Neural-network predictions for materials that may not exist (not calculations).

We ran ML-r²SCAN+rVV10 on a-ZnO-Al2O3-WO3-SnO2 (molar ratio 77.1:11.7:5.6:5.6) (remark: a learned potential made the glass) and found that its formation energy per atom is -2.01 eV per atom.
When a-La2O3-TiO2-Al2O3 (molar ratio 35.6:48.5:15.9) is calculated with ML-r²SCAN+rVV10 (remark: a learned potential made the glass), the formation energy per atom is -3.56 eV per atom.
When amorphous In29Te71 is calculated with ML-r²SCAN+rVV10 (remark: a learned potential made the glass), the formation energy per atom is -0.20 eV per atom.
We ran ML-r²SCAN+rVV10 on amorphous Nb64Si36 oxide (remark: a learned potential made the glass) and found that its formation energy per atom is -2.87 eV per atom.
We ran ML-r²SCAN+rVV10 on a-N20P80 (2.821 g/cm3) (remark: a learned potential made the glass) and found that its formation energy per atom is 0.00 eV per atom.
We ran ML-r²SCAN+rVV10 on a-SiO2-Bi2O3-ZrO2-Ta2O5 (molar ratio 44:15.7:30.2:10.1) (remark: a learned potential made the glass) and found that its formation energy per atom is -2.79 eV per atom.
We ran ML-r²SCAN+rVV10 on a-Hf0.79Ge0.21O0.56N0.96 (remark: a learned potential made the glass) and found that its formation energy per atom is -2.13 eV per atom.
We ran ML-r²SCAN+rVV10 on amorphous Y2O3/Nb2O5-doped Ta2O5 (7 mol% Y2O3 and 4 mol% Nb2O5) (remark: a learned potential made the glass) and found that its formation energy per atom is -3.07 eV per atom.
When amorphous Si11As4Sb5Se80 is calculated with ML-r²SCAN+rVV10 (remark: a learned potential made the glass), the formation energy per atom is -0.11 eV per atom.
We ran ML-r2SCAN on a-Si44P44B12 (remark: a learned potential made the glass) and found that its formation energy per atom is -0.05 eV per atom.
When Zr68B20Si12 metallic glass is calculated with ML-r2SCAN (remark: a learned potential made the glass), the formation energy per atom is -0.32 eV per atom.
We ran ML-r²SCAN+rVV10 on a-Se66Sb18Ge9Te7 (remark: a learned potential made the glass) and found that its formation energy per atom is -0.11 eV per atom.
We ran ML-r2SCAN on Fe68Al19Si10Ti3 metallic glass (remark: a learned potential made the glass) and found that its formation energy per atom is -0.09 eV per atom.
We ran ML-r²SCAN+rVV10 on a-Te56In40Se4 (remark: a learned potential made the glass) and found that its formation energy per atom is -0.32 eV per atom.
When a-ZrO2-La2O3-BaO (molar ratio 67.5:22.7:9.8) is calculated with ML-r²SCAN+rVV10 (remark: a learned potential made the glass), the formation energy per atom is -3.68 eV per atom.
When amorphous Al66B23Sb11 oxide is calculated with ML-r²SCAN+rVV10 (remark: a learned potential made the glass), the formation energy per atom is -2.81 eV per atom.
When amorphous MgO-doped ZrO2 (19 mol% MgO) is calculated with ML-r²SCAN+rVV10 (remark: a learned potential made the glass), the formation energy per atom is -3.56 eV per atom.
We ran ML-r²SCAN+rVV10 on amorphous Al72Ti21Bi7 oxide (remark: a learned potential made the glass) and found that its formation energy per atom is -3.13 eV per atom.
We ran ML-r²SCAN+rVV10 on amorphous N55Si45 at 2.289 g/cm³ (remark: a learned potential made the glass) and found that its formation energy per atom is -0.88 eV per atom.
When amorphous P70Ti19Zr11 oxide is calculated with ML-r²SCAN+rVV10 (remark: a learned potential made the glass), the formation energy per atom is -2.64 eV per atom.
When amorphous Si61B27Ta12 oxynitride with 50% N is calculated with ML-r²SCAN+rVV10 (remark: a learned potential made the glass), the formation energy per atom is -1.87 eV per atom.
We ran ML-r²SCAN+rVV10 on a-B0.72H0.28 (2.133 g/cm3) (remark: a learned potential made the glass) and found that its formation energy per atom is 0.14 eV per atom.
We ran ML-r2SCAN on Fe61Hf21Co18 metallic glass (remark: a learned potential made the glass) and found that its formation energy per atom is -0.01 eV per atom.
When amorphous Ca54Sr30Y9Al7 oxide is calculated with ML-r²SCAN+rVV10 (remark: a learned potential made the glass), the formation energy per atom is -3.09 eV per atom.
When a-HfO2-WO3-Al2O3-TiO2 (molar ratio 57.8:22.2:11.1:8.9) is calculated with ML-r²SCAN+rVV10 (remark: a learned potential made the glass), the formation energy per atom is -3.21 eV per atom.
When a-Al41As40Se14S5 is calculated with ML-r²SCAN+rVV10 (remark: a learned potential made the glass), the formation energy per atom is -0.56 eV per atom.
We ran ML-r²SCAN+rVV10 on amorphous Si93Mo7 oxynitride with 77% N (remark: a learned potential made the glass) and found that its formation energy per atom is -1.42 eV per atom.
We ran ML-r2SCAN on Fe48Co31Si21 metallic glass (remark: a learned potential made the glass) and found that its formation energy per atom is -0.09 eV per atom.
We ran ML-r²SCAN+rVV10 on a-Si38H32W30 (2.530 g/cm3) (remark: a learned potential made the glass) and found that its formation energy per atom is 0.24 eV per atom.
When a-In2O3-WO3-SnO2 (16.8 mol% WO3 and 15.1 mol% SnO2, balance In2O3) is calculated with ML-r²SCAN+rVV10 (remark: a learned potential made the glass), the formation energy per atom is -1.84 eV per atom.
We ran ML-r²SCAN+rVV10 on amorphous Hf41H59 at 2.461 g/cm³ (remark: a learned potential made the glass) and found that its formation energy per atom is -0.52 eV per atom.
We ran ML-r2SCAN on Sn63Si24Al13 metallic glass (remark: a learned potential made the glass) and found that its formation energy per atom is 0.19 eV per atom.